1. β-Mo2N(001)/half-Heusler VFeSb(110) stack: ML-r²SCAN+rVV10 with HSE06 band edges (remark: this method failed a lab check) p-type barrier height 0.67 eV
2. orthorhombic TiGe2(010)/rock-salt MgO(100) stack: ML-r²SCAN+rVV10 with HSE06 band edges (remark: this method failed a lab check) p-type barrier height 2.43 eV
3. cubic NiAl(110)/rhombohedral NaInS2(10-14) stack: ML-r²SCAN+rVV10 with HSE06 band edges (remark: this method failed a lab check) p-type barrier height 2.44 eV
4. cubic V3Sb(100)/tetragonal InGaAs2(100) [zincblende (110)] stack: ML-r²SCAN+rVV10 with HSE06 band edges (remark: this method failed a lab check) p-type barrier height 0.40 eV
5. bcc Ta(100)/SnSe(100) [Pnma] stack: ML-r²SCAN+rVV10 with HSE06 band edges (remark: this method failed a lab check) p-type barrier height 0.83 eV
6. tetragonal TiAl(001)/rhombohedral MoS2(0001) stack: ML-r²SCAN+rVV10 with HSE06 band edges (remark: this method failed a lab check) p-type barrier height 0.75 eV
7. hexagonal MnAs(10-10)/double perovskite Ca3WO6(010) stack: ML-r²SCAN+rVV10 with HSE06 band edges (remark: this method failed a lab check) p-type barrier height 3.88 eV
8. orthorhombic ZrGe2(010)/monoclinic Te2O5(001) stack: ML-r²SCAN+rVV10 with HSE06 band edges (remark: this method failed a lab check) p-type barrier height 2.80 eV
9. tetragonal Mo5Ge3(100)/orthorhombic GeSe(100) stack: ML-r²SCAN+rVV10 with HSE06 band edges (remark: this method failed a lab check) p-type barrier height 0.77 eV
10. L12 CuAu3(100)/α-Zn2SiO4(11-20) stack: ML-r²SCAN+rVV10 with HSE06 band edges (remark: this method failed a lab check) p-type barrier height 3.06 eV
11. orthorhombic FeAl6(001)/hexagonal CdSe(10-10) stack: ML-r²SCAN+rVV10 with HSE06 band edges (remark: this method failed a lab check) p-type barrier height 1.56 eV
12. B2 PrMg(110)/cubic BeSe(100) stack: ML-r²SCAN+rVV10 with HSE06 band edges (remark: this method failed a lab check; 4f levels left out) p-type barrier height 2.10 eV
13. cubic TiN(100)/cubic BeS(110) stack: ML-r²SCAN+rVV10 with HSE06 band edges (remark: this method failed a lab check) p-type barrier height 3.27 eV
14. Pnma PtSi(011) on P-4m2 HgCdTe2(001) [zincblende (100)]: ML-r²SCAN+rVV10 with HSE06 band edges (remark: this method failed a lab check) p-type barrier height 0.61 eV
15. Pm-3m TiTc(100) on P-3m1 La2O3(0001): ML-r²SCAN+rVV10 with HSE06 band edges (remark: this method failed a lab check) p-type barrier height 3.83 eV
16. orthorhombic FeB(001)/tetragonal La2Pd2O5(110) stack: ML-r²SCAN+rVV10 with HSE06 band edges (remark: this method failed a lab check) p-type barrier height 1.87 eV